Calculated results with some random noise added

approximate r2SCAN gives silicon hopping via vacancies in La2O3 (space group P-3m1) (hexagonal, on La's site, paired with a vacancy of La, charge -2) (remark: The lowest form's or the saddle's largest moves, in the smaller cell and then in HSE06, add up to over 0.8 Å, so HSE06's value is less sure) a migration barrier (within the (0 0 1) plane) of 2.1 eV.
approximate HSE06 predicts that Ga on Hf's site next to Y on Zr's site in HfZrO4 (space group Pc) (an ordered alloy) (remark: the host may rearrange around Ga_Hf–Y_Zr(+2); the host may rearrange around Ga_Hf–Y_Zr(+1)) has a transition level above valence band (+2/+1) of 0.78 eV.
approximate HSE06 gives the C_O-Sn_Hf complex in monoclinic HfO2 (space group P21/c) (remark: some electrons of C_O–Sn_Hf(-4) may be the host's own) a complex binding energy, C_O(-2) + Sn_Hf(-2) → C_O–Sn_Hf(-4) of -1.19 eV.
approximate HSE06 predicts that Al on Si's site next to interstitial H in α-quartz SiO2 (remark: Al_Si–H_i(-2) is lower with its parts further apart) has a thermodynamic charge transition level (0/-2) from the valence band of 6.8 eV.